Estimates from a network trained on simulations for possibly hypothetical materials (not first-principles results):

Sr2ZnAl2 (Immm) was studied in ML-r2SCAN, where its unscreened Drude plasma frequency ħω_p equals 3.7 eV.
LaRh4 (I4/m) was studied in ML-r2SCAN, where its unscreened Drude plasma frequency ħω_p equals 3.5 eV.
Within ML-r2SCAN, Ho3Pt6Ga2 (Im-3m) is found to have an unscreened Drude plasma frequency ħω_p of 2.7 eV.
Within ML-r2SCAN, La10Zr2Ga6Ni5Rh (P-3m1) is found to have an unscreened Drude plasma frequency ħω_p of 2.0 eV.
Hf10Al3In8Pd27Ru12 (R-3m) was studied in ML-r2SCAN, where its unscreened Drude plasma frequency ħω_p equals 2.6 eV.
AlNi11Rh3W2 (Cmc2_1) was studied in ML-r2SCAN, where its unscreened Drude plasma frequency ħω_p equals 2.3 eV.
Within ML-r2SCAN, Ti2Ta (Pnma) is found to have an unscreened Drude plasma frequency ħω_p of 3.0 eV.
CeZn9Ga3Si3Os (P31m) was studied in ML-r2SCAN, where its unscreened Drude plasma frequency ħω_p equals 2.9 eV.
LaIr6Al3 (P1) was studied in ML-r2SCAN, where its unscreened Drude plasma frequency ħω_p equals 2.4 eV.
Within ML-r2SCAN, Cu3SeF2 (Immm) is found to have an unscreened Drude plasma frequency ħω_p of 3.3 eV.
In4CuNi6Bi2 (C2/m) was studied in ML-r2SCAN, where its unscreened Drude plasma frequency ħω_p equals 4.1 eV.
BaGaZn (P6_3/mmc) was studied in ML-r2SCAN, where its unscreened Drude plasma frequency ħω_p equals 3.7 eV.